Estimates from a network trained on simulations for materials that may not exist (not first-principles results)

We ran ML-DFT (r2SCAN) on orthorhombic SrNi2Tb2 (#71) and found that its interband ε2 at 5 eV is 3.90.
We ran ML-DFT (r2SCAN) on hexagonal Ge3Ir (#194) and found that its interband ε2 at 5 eV is 13.4.
We ran ML-DFT (r2SCAN) on Ca3Ag2Al4 (C2/m) and found that its interband ε2 at 5 eV is 4.49.
We ran ML-DFT (r2SCAN) on Zr3Cu4Al4 (Immm) and found that its interband ε2 at 5 eV is 10.7.
When orthorhombic Cu3V2Sc3 (#71) is calculated with ML-DFT (r2SCAN), the interband ε2 at 5 eV is 7.39.
We ran ML-DFT (r2SCAN) on tetragonal Sn2CoHf2 (#115) and found that its interband ε2 at 5 eV is 11.5.
When tetragonal NiHfLa (#129) is calculated with ML-DFT (r2SCAN), the interband ε2 at 5 eV is 7.88.
We ran ML-DFT (r2SCAN) on In2Ir4Ga3 (C2/m) and found that its interband ε2 at 5 eV is 10.1.